1. Sr$_4$PtGe$_3$ (Pmm2): ML-r²SCAN R(450 nm) 40 %
2. In$_4$CuGe$_4$Au$_3$ (Pnma): ML-r²SCAN R(450 nm) 72 %
3. Ti$_{12}$V$_2$Si$_3$PtC (R$\bar{3}$m): ML-r²SCAN R(450 nm) 51 %
4. SiPo$_3$As$_{10}$ (F$\bar{4}$3m): ML-r2SCAN+rVV10 R(450 nm) 54 %
5. Ba4Na3SrAlAg3Se4 (Pmm2): ML-r²SCAN R(450 nm) 24 %
6. Al$_7$Zn$_7$CdPd (P4/mmm): ML-r²SCAN R(450 nm) 80 %
7. CaPd$_2$Al$_2$ (I4/mmm): ML-r²SCAN R(450 nm) 63 %
8. SiCoAgGe (I$\bar{4}$m2): ML-r²SCAN R(450 nm) 50 %
9. Ta$_8$Cr$_8$CoSn$_8$Rh$_7$ (R$\bar{3}$m): ML-r²SCAN R(450 nm) 54 %
10. Ca$_3$Ga$_8$Fe$_4$BIr$_6$ (Fm$\bar{3}$m): ML-r²SCAN R(450 nm) 49 %
11. Sc$_9$Ga$_3$Te$_{10}$As$_2$ (P$\bar{4}$2m): ML-r²SCAN R(450 nm) 39 %
12. CaMg$_6$Au$_6$ (Immm): ML-r²SCAN R(450 nm) 74 %